# Estimates from a network trained on simulations for real and hypothetical materials

Y2LuGa3O9 [P63cm], (11-20) surface by an ML model of the study of adsorption in HSE06+D4 (starting from r²SCAN's structures) -> ΔE_F* (HSE06+D4) 1.04 eV
silicon aluminum oxynitride glass (Si0.94Al0.06O1.133N0.558) by ML-r²SCAN+rVV10 (remark: a learned potential made the glass) -> gravimetric density 2.59 g/cm³
InAs0.625P0.375/In0.6875Al0.3125As on GaSb(001) by ML-HSE06 + spin-orbit coupling (remark: this method failed a lab check) -> conduction band offset Ec(In0.6875Al0.3125As) − Ec(InAs0.625P0.375) 0.22 eV
junction between GaAs0.3125Sb0.6875 and Al0.4375Ga0.5625Sb on a (001) AlSb substrate by ML-HSE06 + spin-orbit coupling (remark: this method failed a lab check) -> valence band offset Ev(GaAs0.3125Sb0.6875) − Ev(Al0.4375Ga0.5625Sb) 0.20 eV
monoclinic Si3O3Sb2 [Cm], O antisite on the Sb site (O_Sb) by ML-DFT-HSE06 (remark: further charges may be stable) -> (+/0) thermodynamic transition level above the valence band edge 0.54 eV
hexagonal LuAlO3 (LuAP) [P63cm] by ML-r²SCAN+rVV10 -> total (electronic + ionic) dielectric constant 11.0
triclinic Cs2Tl3PoRu3F24 [P1] by ML-DFT-r2SCAN (remark: without LO-TO splitting) -> ω_max(Γ) 630 1/cm
triclinic KScNi2O8·2H2O [P-1] by ML-DFT-r2SCAN -> ion-clamped dielectric constant 4.33
Cmcm ZrGe2(010) on P-4m2 AlGaAs2(100) [zincblende (110)] by ML-r²SCAN+rVV10 with HSE06 band edges (remark: this method failed a lab check) -> n-type Schottky barrier 1.02 eV
orthorhombic SrYCuS3 [Cmcm], at 300 K by ML-DFT-r2SCAN -> lattice thermal conductivity κl in the absence of isotopic disorder 2.33 W/(m K)
tetragonal Ca9Mg3Al12Zn40Co2 [P4/mmm] by ML-DFT-r2SCAN -> E_f -0.20 eV/atom
Bi (0001)/monolayer GaTe by ML-r²SCAN+rVV10 with HSE06 band edges (remark: this method failed a lab check) -> n-type Schottky barrier 0.44 eV
orthorhombic Sc2O2Se [Fddd] by ML-DFT-r2SCAN -> direction-averaged coefficient of linear thermal expansion (CLTE) at 300 K 8.9 ppm/°C
W0.73La0.27O2.6 glass by ML-r²SCAN with HSE06's shift (remark: a learned potential made the glass; this method failed a lab check) -> predicted optical gap E_opt from Tauc extrapolation 4.32 eV
Rb2Sr(SeO4)2 [R-3m] by ML-DFT-r2SCAN -> G-modulus 19.7 GPa
Se0.43Te0.33As0.14Si0.1 glass by an ML model of a learned potential -> specific mass 4.46 g/cm³
Zr2Rh2InBi [I-42d] by ML-DFT-r2SCAN -> total (electronic + ionic) dielectric constant 26.4
O-terminated diamond (111) covered by Mg by ML-DFT-r2SCAN -> interfacial energy σ -5.62 J m⁻²
orthorhombic NiAl2O4 (nickel aluminate) [Pnma] by ML-r²SCAN+U and PBEsol+U -> ion-clamped dielectric constant 3.92
monoclinic PbRu3O7 [P21/m] by ML-DFT-HSE06 (remark: without LO-TO splitting) -> ω_max(Γ) 746 1/cm
orthorhombic Ti3BiN (0 1 0) surface [Cmcm] by ML-DFT-r2SCAN -> WF 4.31 eV
a-SiO2/(Ti,Sr)Ox/a-HfO2 (Ti:Sr = 75:25 in the interlayer) by ML-DFT-r2SCAN (remark: a learned potential made the glass; this method failed a lab check; the HfO2 is largely crystalline) -> ΔVT -0.395 V
orthorhombic HoSeBr [Pmmn], interstitial P (P_i) by an ML model of the study of a defect (r²SCAN+rVV10, against HSE06's band edges, with one trapped carrier's self-interaction removed) (remark: further charges may be stable) -> defect formation enthalpy at mid-gap EF under the growth conditions most favourable to the defect 2.53 eV
RbNa3Ge4Bi4S12 [P21/c] by ML-DFT-r2SCAN -> ion-clamped dielectric constant 7.07